Surrogate-model predictions for possibly hypothetical materials (not first-principles results).

[ML-r2SCAN meta-GGA] trigonal YZn6Pd3Pt4Au5 in P3m1: Im ε_inter at ħω = 3 eV = 10
[ML-r2SCAN meta-GGA] tetragonal Sr2Zn3Ga4In in P-4m2: Im ε_inter at ħω = 3 eV = 17
[ML-r2SCAN meta-GGA] orthorhombic YNb2Cu10Ag3Bi12 in Cmmm: Im ε_inter at ħω = 3 eV = 17
[ML-r2SCAN meta-GGA] orthorhombic Sr3Ni8Ga3 in Immm: Im ε_inter at ħω = 3 eV = 9
[ML-r2SCAN meta-GGA] tetragonal CrNi2InC in P4/mmm: Im ε_inter at ħω = 3 eV = 10
[ML-r2SCAN meta-GGA] hexagonal Au6NiGe2 in P-62m: Im ε_inter at ħω = 3 eV = 12
[ML-r2SCAN meta-GGA] trigonal Y2MgTeO in P-31m: Im ε_inter at ħω = 3 eV = 7.0
[ML-r2SCAN meta-GGA] NbPt6Mn5 in Cmmm: Im ε_inter at ħω = 3 eV = 21
[ML-r2SCAN meta-GGA] Sc2W2Mo3 in C2/m: Im ε_inter at ħω = 3 eV = 20
[ML-r2SCAN+rVV10] monoclinic Mg2InSb in P2_1/m: Im ε_inter at ħω = 3 eV = 19
[ML-r2SCAN+U] K3U2PoW3O15 in Immm: Im ε_inter at ħω = 3 eV = 0.72
[ML-r2SCAN+rVV10] orthorhombic Na3Ni in Cmcm: Im ε_inter at ħω = 3 eV = 4.3
[ML-r2SCAN meta-GGA] Ti8NiPd3 in P-3m1: Im ε_inter at ħω = 3 eV = 13
[ML-r2SCAN meta-GGA] hexagonal YAgZn2 in P-6m2: Im ε_inter at ħω = 3 eV = 10
[ML-r2SCAN meta-GGA] hexagonal Ti20ZnCd3Si3B24 in P6_3/mcm: Im ε_inter at ħω = 3 eV = 14
[ML-r2SCAN meta-GGA] rhombohedral SrCaAl2Si2Ru6 in R3m: Im ε_inter at ħω = 3 eV = 10
[ML-r2SCAN meta-GGA] tetragonal Al8Sb in I4/mmm: Im ε_inter at ħω = 3 eV = 9
[ML-r2SCAN meta-GGA] tetragonal Yb8Mg5In35Ir8 in P4/mmm: Im ε_inter at ħω = 3 eV = 14
[ML-r2SCAN meta-GGA] hexagonal HfNiBe4 in P-6m2: Im ε_inter at ħω = 3 eV = 13
[ML-r2SCAN meta-GGA] trigonal MnZn3Ni2PtAu3 in P-3m1: Im ε_inter at ħω = 3 eV = 11
[ML-r2SCAN meta-GGA] orthorhombic Y2Pd3AlTe2 in Immm: Im ε_inter at ħω = 3 eV = 12
[ML-r2SCAN meta-GGA] tetragonal BaPd2InSn in P4/mmm: Im ε_inter at ħω = 3 eV = 7.2
[ML-r2SCAN meta-GGA] Ta4CoSi in Cmmm: Im ε_inter at ħω = 3 eV = 19
[ML-r2SCAN meta-GGA] hexagonal Ba2NiCu3 in P-62m: Im ε_inter at ħω = 3 eV = 9